Task: estimate the ML-r2SCAN meta-GGA result for MgTe2O7 (#14) (T/K = 300).
Answer: tunnelling percent of conductivity 4

Q: What does ML-r2SCAN meta-GGA give for BiGaSO6 (P-31c) (at 300 K)?
A: The tunnelling percent of conductivity is 10.

Task: estimate the ML-r2SCAN meta-GGA result for HfGa2O5 (#15) (T/K = 300).
Answer: tunnelling percent of conductivity 19

Task: estimate the ML-r2SCAN meta-GGA result for Cu3Mg3Sr11O17 (#6) (T/K = 300).
Answer: tunnelling percent of conductivity 19

Task: estimate the ML-r2SCAN meta-GGA result for Mg2Gd2GeO7 (#113) (T/K = 300).
Answer: tunnelling percent of conductivity 18

Task: estimate the ML-r2SCAN+rVV10 result for PtMn2S6 (#12) (T/K = 300).
Answer: tunnelling percent of conductivity 0

Task: estimate the ML-r2SCAN meta-GGA result for Ba2Tb2Sc4Pd3O16 (P21/c) (at 300 K).
Answer: tunnelling percent of conductivity 23

Q: What does ML-r2SCAN+U give for AgVAsO4F (#2) (T/K = 300)?
A: The tunnelling percent of conductivity is 30.

Q: What does ML-r2SCAN meta-GGA give for CaMg2V2O8 (#2) (T/K = 300)?
A: The tunnelling percent of conductivity is 24.

Q: What does ML-r2SCAN+rVV10 give for In3AsSe3 (Cm) (at 300 K)?
A: The tunnelling percent of conductivity is 3.

Q: What does ML-r2SCAN+U give for MoZn2PuHF12 (#44) (T/K = 300)?
A: The tunnelling percent of conductivity is 34.

Q: What does ML-r2SCAN+U give for Fe3GeO6 (Cm) (at 300 K)?
A: The tunnelling percent of conductivity is 6.